Surrogate-model predictions

ML-predicted HSE06 run on monoclinic HfO2, nearest-neighbour pair of a single O interstitial and the P_Hf substitutional defect finished: reaction energy gain for P_Hf(+1) + O_i(0) → P_Hf–O_i(+1) = 0.51 eV